# Machine-learning estimates for known or invented materials

With ML-r2SCAN meta-GGA, we obtain for Cs3OCl (Pnma) a r²SCAN bandgap excluding SOC of 2.03 eV.
With ML-r2SCAN meta-GGA, we obtain for Rb2LuIO6 (C2/m) a r²SCAN bandgap excluding SOC of 2.75 eV.
Calculations on NaSb (P2₁/c) with ML-r2SCAN meta-GGA yield a r²SCAN bandgap excluding SOC of 0.81 eV.
With ML-r2SCAN meta-GGA, we obtain for Sr₃H₅F (Cmcm) a r²SCAN bandgap excluding SOC of 2.93 eV.
With ML-r2SCAN meta-GGA, we obtain for LaIn3O6 (P21/m) a r²SCAN bandgap excluding SOC of 2.36 eV.
Calculations on C₂H₄P₅KO₆ (C2/c) with ML-r2SCAN meta-GGA yield a r²SCAN bandgap excluding SOC of 4.86 eV.
With ML-r2SCAN meta-GGA, we obtain for MgTaSnGeP6O5 (P-1) a r²SCAN bandgap excluding SOC of 0.51 eV.
With ML-r2SCAN meta-GGA, we obtain for AsO₂F (Cc) a r²SCAN bandgap excluding SOC of 2.84 eV.
With ML-r2SCAN meta-GGA, we obtain for BaSm₂PtO₅ (P4/mbm) (remark: 4f levels left out) a r²SCAN bandgap excluding SOC of 2.77 eV.
With ML-r2SCAN meta-GGA, we obtain for NaCuReCl₆ (P2₁) a r²SCAN bandgap excluding SOC of 1.21 eV.
With ML-r2SCAN meta-GGA, we obtain for Eu₂O(SeO₄)₂ (Cmce) a r²SCAN bandgap excluding SOC of 0.73 eV.
With ML-r2SCAN meta-GGA, we obtain for Rb₆Li₃YPaMn₂As₇ (P3̄) a r²SCAN bandgap excluding SOC of 1.08 eV.